Estimates for ideal, clean interfaces

hexagonal Pd2Ge (10-10) covered by cubic HfRu (110)
functional: ML-predicted r2SCAN+rVV10
ideal work of separation (W_sep): 3.71 J/m²

P6322 Ni3N(0001) on Imma BaAg2(011)
functional: ML-predicted r2SCAN+rVV10
ideal work of separation (W_sep): 2.33 J/m²

tetragonal NiF2 (110) covered by pyrite-type RuTe2 (110)
functional: ML-predicted r2SCAN+rVV10
ideal work of separation (W_sep): 0.62 J/m²

hexagonal MoS2 (0001) covered by L12 NbIr3 (100)
functional: ML-predicted r2SCAN+rVV10
remark: this method failed a lab check: work of separation
ideal work of separation (W_sep): 1.91 J/m²

I4/mcm TiSb2(112) on P-3m1 Ta2C(0001)
functional: ML-predicted r2SCAN+rVV10
ideal work of separation (W_sep): 3.64 J/m²

cubic AlAs (111)B covered by fcc Pd (111)
functional: ML-predicted r2SCAN+rVV10
remark: this method failed a lab check: work of separation
ideal work of separation (W_sep): 2.86 J/m²

rhombohedral Ni3Se2 (01-12) covered by hexagonal Re (0001)
functional: ML-predicted r2SCAN+rVV10
ideal work of separation (W_sep): 2.66 J/m²

NaTl-type LiGa (110) covered by rock-salt NdTe (100)
functional: ML-predicted r2SCAN+rVV10
ideal work of separation (W_sep): 0.94 J/m²

P21/m ZrSe3(101) on R-3m LaCuO2(01-12)
functional: ML-predicted r2SCAN+rVV10
ideal work of separation (W_sep): 0.56 J/m²

tetragonal MgF2 (100) covered by cubic ZrMo2 (110)
functional: ML-predicted r2SCAN+rVV10
remark: this method failed a lab check: work of separation
ideal work of separation (W_sep): 1.05 J/m²

Re (0001) deposited on FeB-structured TiSi (110)
functional: ML-predicted r2SCAN+rVV10
remark: this method has passed no lab check, and failed one on pairs that react
separation work: 3.81 J/m²

orthorhombic Bi2SiO5 (110) covered by orthorhombic Bi2TeO6 (010)
functional: ML-predicted r2SCAN+rVV10
ideal work of separation (W_sep): 0.73 J/m²

P63/mmc Ti2InN(10-10) on I4/mmm HfH2(112)
functional: ML-predicted r2SCAN+rVV10
ideal work of separation (W_sep): 1.23 J/m²

Pm-3m LuMg(100) on Fm-3m Ca(111)
functional: ML-predicted r2SCAN+rVV10
ideal work of separation (W_sep): 1.61 J/m²

orthorhombic BaCl2 (001) covered by fcc Ac (111)
functional: ML-predicted r2SCAN+rVV10
remark: this method failed a lab check: work of separation
ideal work of separation (W_sep): 0.58 J/m²

hexagonal Tb (0001) covered by hexagonal La (0001)
functional: ML-predicted r2SCAN+rVV10
ideal work of separation (W_sep): 1.94 J/m²

cubic CuCl (110) covered by perovskite CaSnO3 (010)
functional: ML-predicted r2SCAN+rVV10
ideal work of separation (W_sep): 0.85 J/m²

orthorhombic Rb2P3 (001) covered by bcc Nb (100)
functional: ML-predicted r2SCAN+rVV10
remark: this method failed a lab check: work of separation
ideal work of separation (W_sep): 0.44 J/m²

trigonal AgScSe2 (0001) covered by monoclinic NbSe3 (10-1)
functional: ML-predicted r2SCAN+rVV10
remark: this method failed a lab check: work of separation
ideal work of separation (W_sep): 0.62 J/m²

AlB2-type YSi2 (10-11) covered by hexagonal Tc (10-11)
functional: ML-predicted r2SCAN+rVV10
ideal work of separation (W_sep): 3.75 J/m²

tetragonal Ta3B2 (111) covered by tetragonal Ti5Se4 (110)
functional: ML-predicted r2SCAN+rVV10
ideal work of separation (W_sep): 2.59 J/m²

delafossite CuCrO2 (11-20) covered by orthorhombic CaTi2O4 (001)
functional: ML-predicted r2SCAN+rVV10
remark: this method failed a lab check: work of separation
ideal work of separation (W_sep): 2.56 J/m²

tetragonal Ba2ZrO4 (001) covered by ε-Cu15Si4 (100)
functional: ML-predicted r2SCAN+rVV10
remark: this method failed a lab check: work of separation
ideal work of separation (W_sep): 1.55 J/m²

Pnnm Pd2B(110) on P42/mnm Ti2N(110)
functional: ML-predicted r2SCAN+rVV10
ideal work of separation (W_sep): 4.52 J/m²

cubic FeRh (100) covered by tetragonal ZrH2 (112)
functional: ML-predicted r2SCAN+rVV10
ideal work of separation (W_sep): 2.97 J/m²

hexagonal Tc (0001) covered by fcc Co (100)
functional: ML-predicted r2SCAN+rVV10
ideal work of separation (W_sep): 5.18 J/m²

perovskite LaLuO3 (100) covered by cubic MgAg (110)
functional: ML-predicted r2SCAN+rVV10
remark: this method failed a lab check: work of separation
ideal work of separation (W_sep): 1.38 J/m²

fcc Co (100) covered by cubic Ta3Al2C (100)
functional: ML-predicted r2SCAN+rVV10
ideal work of separation (W_sep): 4.49 J/m²

Pb (001) deposited on SnO2-terminated cubic perovskite-structured BaSnO3 (001)
functional: ML-predicted r2SCAN+rVV10
remark: this method failed a lab check: a work of adhesion's change between two substrates
separation work: 0.98 J/m²

I41md TaAs(103) on P6422 TaSi2(10-10)
functional: ML-predicted r2SCAN+rVV10
ideal work of separation (W_sep): 2.48 J/m²

cubic YP (100) covered by tetragonal Ni2B (101)
functional: ML-predicted r2SCAN+rVV10
ideal work of separation (W_sep): 2.55 J/m²

trigonal Ho2O2Se (0001) covered by hexagonal Ni3N (11-21)
functional: ML-predicted r2SCAN+rVV10
remark: this method failed a lab check: work of separation
ideal work of separation (W_sep): 1.45 J/m²